According to ML-r2SCAN and r2SCAN+rVV10, CsTbMnS3 [Cmcm] has a static εr of 9.7.
According to ML-r2SCAN+U, with PBEsol+U's ε∞, CrKO₇V₂ [P2/c] has a static εr of 13.4.
At the ML-r2SCAN and r2SCAN+rVV10 level, BiGaSr₂Te₅ [Cmc2₁] shows a static εr of 23.1.
At the ML-DFT (r2SCAN) level, AlKO₂ [Ia3̄d] shows a static εr of 8.0.
According to ML-r2SCANh, Li₂O₅Zn₄ [Pnnm] has a static εr of 9.3.
At the ML-r2SCAN+rVV10 level, Pb3Bi2S6 [P3112] shows a static εr of 111.
At the ML-DFT (r2SCAN) level, AlBa₂F₇ [Pnma] shows a static εr of 9.4.
At the ML-r2SCAN and r2SCAN+rVV10 level, I₃La₂LuSiTe [R3̄m] shows a static εr of 17.4.
At the ML-DFT (r2SCAN) level, O₈W₂Zr [C2/c] shows a static εr of 13.4.
At the ML-DFT (r2SCAN) level, Cs2NaGdHF5 [P3m1] shows a static εr of 8.2.
At the ML-r2SCAN and r2SCAN+rVV10 level, As₂CsPa [P6₃/mmc] shows a static εr of 19.4.
According to ML-r2SCAN+rVV10 and HSE06, Sr5MnSnS7 [Pnma] has a static εr of 13.5.
According to ML-r2SCAN and r2SCAN+rVV10, Ge₈Rb₇S₁₂Tl [P2₁/m] has a static εr of 11.5.
At the ML-HSE06+D3 level, IrS₂ScSe [Pnma] shows a static εr of 17.2.
According to ML-r2SCAN and r2SCAN+rVV10, CuLi₂PS₄ [I4̄] has a static εr of 7.3.
According to ML-DFT (r2SCAN), MoO₆Sr₃ [R3̄] has a static εr of 14.5.
According to ML-r2SCAN and r2SCAN+rVV10, PrHBr2 [P63/mmc] has a static εr of 7.5.
At the ML-r2SCAN0 level, MgO₃Si [Pbcn] shows a static εr of 6.7.
At the ML-r2SCANh level, Be₄C₅CdN₁₀ [C2] shows a static εr of 6.7.
At the ML-r2SCAN+U, with HSE06's ε∞ level, Au₅Co₃Li₄O₁₆ [Cmc2₁] shows a static εr of 11.3.
At the ML-r2SCAN and HSE06 level, Ge₂O₇Pr₂ [Fd3̄m] shows a static εr of 18.5.
At the ML-r2SCAN+U and HSE06 level, Co₄H₄O₁₂Pb₃ [I4/m] shows a static εr of 18.2.
According to ML-DFT (r2SCAN), Cu₃NbSTe₃ [R3m] has a static εr of 8.7.
According to ML-r2SCAN+U and HSE06, F₆FeNaRb₂ [Fm3̄m] has a static εr of 6.7.
According to ML-r2SCANh, Ag₂Cd₅F₁₂O₂Ti [R3] has a static εr of 10.3.
At the ML-r2SCAN+U and HSE06 level, As₂MnO₇Zn [P2₁/c] shows a static εr of 9.3.
According to ML-r2SCANh, O₆SeSr₂Zn [C2/m] has a static εr of 17.5.
According to ML-DFT (r2SCAN), AlN₃Sc₂ [C2/c] has a static εr of 39.7.
At the ML-r2SCAN and r2SCAN+rVV10 level, Ga₂Li₂SSe₃ [P6₃mc] shows a static εr of 8.1.
At the ML-r2SCAN+rVV10 and HSE06 level, H₃Na₃O₇P₂SnTi [P2₁/m] shows a static εr of 8.6.
According to ML-r2SCAN+U, with HSE06's ε∞, As₇Ba₈Cu₃KO₃₂S [P1] has a static εr of 8.8.
At the ML-r2SCAN+U, with HSE06's ε∞ level, Cs4K6Fe5Si5O20 [P21] shows a static εr of 8.8.